Estimates for ideal, clean interfaces

| Crystal | Method | Remark | Result |
|---|---|---|---|
| rhombohedral MgB₉N(0001)/orthorhombic GdGaO₃(110) | ML-predicted r2SCAN+rVV10 | - | separation work 2.09 J/m2 |
| Ru-terminated caesium chloride-structured RuSi(111) covered by Ni(001) | ML-predicted r2SCAN+rVV10 | this method has passed no lab check, and failed one on pairs that react | ideal work of separation (W_sep) 3.92 J/m2 |
| tetragonal TaBO₄(110)/orthorhombic OsAs₂(010) | ML-predicted r2SCAN+rVV10 | - | separation work 0.51 J/m2 |
| hexagonal Ru₇B₃(10-10)/cubic YAg(100) | ML-predicted r2SCAN+rVV10 | - | separation work 4.62 J/m2 |
| orthorhombic KAuO₂(010)/cubic BaSnO₃(100) | ML-predicted r2SCAN+rVV10 | - | separation work 0.65 J/m2 |
| I4/mmm TiGa3(001) on Cmcm ZrSi2(001) | ML-predicted r2SCAN+rVV10 | - | separation work 2.88 J/m2 |
| orthorhombic NdScO₃(001)/cubic Li₂S(110) | ML-predicted r2SCAN+rVV10 | - | separation work 1.27 J/m2 |
| orthorhombic SrRuO₃(100)/monoclinic Nb₂Se₃(10-1) | ML-predicted r2SCAN+rVV10 | - | separation work 0.93 J/m2 |
| tetragonal Cu₂ZnGeS₄(001)/tetragonal Ca₄Bi₂O(001) | ML-predicted r2SCAN+rVV10 | - | separation work 0.82 J/m2 |
| B-terminated aluminium diboride-structured TiB₂(0001) covered by Ni(001) | ML-predicted r2SCAN+rVV10 | this method has passed no lab check, and failed one on pairs that react | ideal work of separation (W_sep) 5.67 J/m2 |
| Fd-3m LaRh2(111) on P63/mmc ZrNi3(0001) | ML-predicted r2SCAN+rVV10 | - | separation work 3.5 J/m2 |
| hexagonal NbGe₂(0001)/cubic Au(110) | ML-predicted r2SCAN+rVV10 | - | separation work 2.58 J/m2 |
| Fm-3m CoSi2(111) on P2/c ZnWO4(110) | ML-predicted r2SCAN+rVV10 | this method failed a lab check: work of separation | separation work 1.61 J/m2 |
| Pna21 MgSiN2(010) on P21 HfZrO4(001) [ferroelectric hafnia (100)] | ML-predicted r2SCAN+rVV10 | - | separation work 3.09 J/m2 |
| P63/mmc Ta2GaC(0001) on I4/mmm ZrH2(112) | ML-predicted r2SCAN+rVV10 | - | separation work 2.89 J/m2 |
| cubic Cu₃Au(111)/trigonal TiS₂(0001) | ML-predicted r2SCAN+rVV10 | this method failed a lab check: work of separation | separation work 1.2 J/m2 |
| tetragonal TaP(001)/tetragonal CuAu(110) | ML-predicted r2SCAN+rVV10 | - | separation work 3.95 J/m2 |
| cubic NdHg(100)/cubic LaPt₂(110) | ML-predicted r2SCAN+rVV10 | - | separation work 2.93 J/m2 |
| cubic Ti₃AlN(110)/cubic Pt(100) | ML-predicted r2SCAN+rVV10 | - | separation work 6.84 J/m2 |
| berlinite-structured AlPO₄(10−12) covered by Rh(001) | ML-predicted r2SCAN+rVV10 | this method failed a lab check: a work of adhesion's change between two substrates | ideal work of separation (W_sep) 0.98 J/m2 |
| Fdd2 Au2O3(010) on P21/c TaON(111) | ML-predicted r2SCAN+rVV10 | - | separation work 1.89 J/m2 |
| cubic YPt₂(111)/hexagonal Ti₂AlN(0001) | ML-predicted r2SCAN+rVV10 | - | separation work 4.77 J/m2 |
| hexagonal Sc₅Si₃(10-10)/trigonal MgBr₂(0001) | ML-predicted r2SCAN+rVV10 | this method failed a lab check: work of separation | separation work 0.43 J/m2 |
| cubic ErMg(111)/trigonal ZrSe₂(0001) | ML-predicted r2SCAN+rVV10 | this method failed a lab check: work of separation | separation work 2.17 J/m2 |
| P-3m1 AgScSe2(10-10) on P63/mmc CuScO2(10-10) | ML-predicted r2SCAN+rVV10 | - | separation work 0.89 J/m2 |
| Pm-3m LaMg(110) on P63/mcm Zr5Al3C(10-10) | ML-predicted r2SCAN+rVV10 | - | separation work 2.27 J/m2 |
| orthorhombic NbB(111)/hexagonal ZrTe(10-11) | ML-predicted r2SCAN+rVV10 | - | separation work 3.16 J/m2 |
| cubic PrMg₂(110)/tetragonal Bi₂O₂Te(103) | ML-predicted r2SCAN+rVV10 | this method failed a lab check: work of separation | separation work 2.39 J/m2 |
| hexagonal Hf(10-11)/hexagonal GaN(0001)A | ML-predicted r2SCAN+rVV10 | this method failed a lab check: work of separation | separation work 4.51 J/m2 |
| P63mc GaN(11-20) on C2221 Y3TaO7(010) | ML-predicted r2SCAN+rVV10 | - | separation work 1.37 J/m2 |
| tetragonal Sr₂Nb₅O₉(001)/cubic Si(100) | ML-predicted r2SCAN+rVV10 | this method failed a lab check: work of separation | separation work 1.3 J/m2 |
| cubic PrHg(100)/hexagonal Ru₇B₃(0001) | ML-predicted r2SCAN+rVV10 | - | separation work 4.2 J/m2 |